Predictions of a model fitted to DFT for real and hypothetical materials (not first-principles results)

[ML-r²SCAN] Sm4Mo4BrO16F3 (space group Cmmm), at 300 K: isotopically pure lattice thermal conductivity = 1.5 W/(m K)
[ML-r²SCAN] a-Si17.4Sr14.9Zn4.4La3.6O59.6 (remark: a learned potential made the glass): estimated gap with tail states = 4.1 eV
[ML-r²SCAN] AuGa2N6 (space group Fdd2), (110) slab: ionization energy = 5.2 eV
[ML-r2SCAN+rVV10] Lu2Al3P5 (space group Cm): energy of formation = -1.0 eV/atom
[ML-r2SCAN+rVV10] Rb2PdBrCl3 (space group Cm), T = 300 K: isotopically pure lattice thermal conductivity = 0.6 W/(m K)
[ML-HSE] Ba3In3P5 (space group R-3c), (0001) slab, from the bulk band edges: ionization energy = 3.8 eV
[ML-r²SCAN] GaSeI (space group I41/a), (112) slab: surface energy = 0.2 J/m2
[ML-HSE] Mg3LaN3 (space group P63/m): electronic permittivity = 6.0
[ML-r2SCAN+rVV10] Sn5ZrN4 (space group C2/m), (11-2) slab: work function = 4.0 eV
[ML-HSE06 + SOC] In0.3125Ga0.6875As/In0.1875Al0.8125As on AlP(001) (remark: this method failed a lab check): electron barrier from the first layer into the second = 0.0 eV
[ML-RPBE] Bi4Se3Te3 (space group Pmc21), (010) slab: adsorption energy of CH3 by RPBE = 1.4 eV
[ML-r2SCAN+U] CoSe(SeH) (space group Pmn21), at 300 K: isotopically pure lattice thermal conductivity = 17 W/(m K)